MnPPbO$_6$ (No. 60) was studied in ML-r2SCAN, where its bulk modulus K equals 108 GPa. Within ML-r2SCAN+rVV10, amorphous SrO-ZnO (molar ratio 55:45) (remark: a learned potential made the glass) is found to have a Young's modulus E of 60 GPa. Ba$_3$Cu$_2$Al$_4$ (No. 12) was studied in ML-r2SCAN, where its ΔH$_f$ equals -0.17 eV per atom. Within ML-r2SCAN+rVV10, LiSbTe (Cm) is found to have a G of 12.4 GPa. Within ML-r2SCAN+rVV10 with HSE06 band edges, the fcc Au (111)/sillenite Bi$_{12}$SiO$_{20}$ (110) interface (remark: this method failed a lab check) is found to have an electron injection barrier of 1.52 eV. Within ML-r2SCAN, the (110) surface of LaMgAg4 (F-43m) is found to have a WF of 3.79 eV. Within ML-HSE06, Pb$_3$ZrF$_{10}$ (No. 63) is found to have an optical permittivity ε$_{opt}$ of 2.96. A dilute As solute in Cr (Im-3m) was studied in ML-r2SCAN, where its ΔH$_{sol}$ (elemental solute reference) equals 0.46 eV. Within ML-r2SCAN+U, Sr5Cr3O13 (P1) is found to have an electron effective mass of 16.9 m₀. Within ML-r2SCAN, La$_2$Ni$_3$Zn (No. 166) is found to have an estimated energy gap of 0.00 eV. the tetragonal AgAuF$_4$ (101)/trigonal SiO$_2$ (10-10) interface was studied in ML-r2SCAN+rVV10 with HSE06 band edges, where its band offset VBM(AgAuF$_4$) − VBM(SiO$_2$) equals 1.71 eV. Within an ML model of the study of a defect (r2SCAN, against HSE06's band edges), N on O's site in Tl4PbU3O12 (Im-3m) (remark: further charges may be stable) is found to have a defect formation energy E$_f$ (E$_F$ at midgap, most favorable chemical potentials) of 3.38 eV. Within ML-r2SCAN+rVV10, the cubic HfB$_{12}$ (100)/hexagonal MoN (10-11) interface, coincidence cell 3 (remark: this method failed a lab check) is found to have a work of separation W$_{sep}$ of 4.10 J m-2. Cs$_2$In$_2$BiSb$_7$ (No. 109) was studied in ML-r2SCAN, where its ε(0) equals 17.8. amorphous Ge$_{57}$Se$_{36}$S$_7$ (at.%) was studied in ML-r2SCAN+rVV10 (remark: a learned potential made the glass), where its Young's modulus E equals 38.8 GPa. the cubic InAs (110)/perovskite CaSnO$_3$ (001) interface was studied in ML-r2SCAN+rVV10 (remark: this method failed a lab check), where its work of separation W$_{sep}$ equals 1.14 J m-2. Within ML-r2SCAN with HSE06 band edges, Zn on O's site in HfSnO4 (Cmmm) (in the growth that favours it most) (remark: further charges may be stable) is found to have an E$_{form}$ (E$_F$ at midgap) of 2.18 eV. Within ML-HSE06, Zn(PO3)2 (R-3) is found to have an estimated energy gap of 7.04 eV. Within ML-r2SCAN, the ZrCr$_2$/CdS (10-10) interface is found to have an interfacial energy of -0.38 J m-2. Within ML-PBE0, Ba$_3$La$_8$AgF$_{32}$ (No. 1) is found to have an estimated energy gap of 3.80 eV. Within ML-r2SCAN+rVV10, the (001) surface of TlIn4Cl5 (I4/m) is found to have an ionization energy of 5.07 eV. In diffusion via vacancies in Bi$_2$In$_4$S$_9$ (No. 165) (ion charge: 1, path: the easiest) was studied in ML-HSE06 on a learned potential's paths, where its migration energy ΔE$_m$ equals 1.29 eV. the B2 PrMg (110)/rhombohedral RbLaSe$_2$ (10-14) interface was studied in ML-r2SCAN+rVV10 with HSE06 band edges (remark: this method failed a lab check; 4f levels left out), where its electron injection barrier equals 0.34 eV. Within ML-r2SCAN, GeY(LaO$_3$)$_2$ (No. 148) is found to have a ΔH$_f$ of -3.16 eV per atom. Within ML-r2SCAN, K6NpTe9Ru3O38 (R-3m) is found to have an effective mass of a hole (m*$_h$) of 8.0 m₀. Within ML-r2SCAN+rVV10, the orthorhombic antiperovskite Ba$_3$GeO (010)/cubic ScNiBi (110) interface (remark: this method failed a lab check) is found to have a work of separation W$_{sep}$ of 1.23 J m-2. Ra$_7$BaPt$_2$Te$_2$ (No. 156) was studied in ML-r2SCAN+rVV10, where its bulk modulus K equals 14.3 GPa. Within ML-r2SCAN, Mn$_5$Mo$_2$C$_7$ (No. 65) is found to have a ΔH$_f$ of 0.04 eV per atom. Sr$_2$Ga(GeO$_3$)F$_5$ (No. 14) was studied in ML-r2SCAN (remark: without LO-TO splitting), where its ω$_{max}$(Γ) equals 797 1/cm. Within ML-r2SCAN, Tm$_{19}$S$_{24}$ (No. 12) is found to have an intrinsic resistivity at 300 K of 47 μΩ·cm. Interstitial H in ZnInGaO4 (Cmcm) (in the growth that favours it most) was studied in ML-r2SCAN with HSE06 band edges (remark: further charges may be stable), where its E$_{form}$ (E$_F$ at midgap) equals -0.26 eV. The (10-1) face of ferric oxide (No. 12) was studied in ML-r2SCAN, where its ionization energy equals 6.08 eV.